Estimated by a model fitted to DFT

## cubic Ac(111)/hexagonal CdBr2(0001)
surrogate r2SCAN+rVV10 results
remark: this method failed a lab check: work of separation
W_sep: 0.74 J m⁻²

## P-3m1 Mg3Sb2(0001) on Fm-3m Tl2PtCl6(111)
surrogate r2SCAN+rVV10 results
W_sep: 0.81 J m⁻²

## orthorhombic Ba2ZnAs2(010)/rhombohedral SrZrN2(10-14)
surrogate r2SCAN+rVV10 results
W_sep: 0.81 J m⁻²

## cubic NdCd(100)/hexagonal Ti2GaN(0001)
surrogate r2SCAN+rVV10 results
W_sep: 3.01 J m⁻²